Estimates from a network trained on simulations for possibly hypothetical materials

According to ML-r2SCAN+rVV10, Fm-3m ErAs(100) on I41md NbP(001) (remark: this method failed a lab check) has an interface separation energy of 2.56 J m⁻². According to ML-r2SCAN+rVV10, silver (111) bonded to rutile-type tin dioxide (110) (remark: this method failed a lab check) has a work of interfacial separation per unit area of 1.28 J m⁻².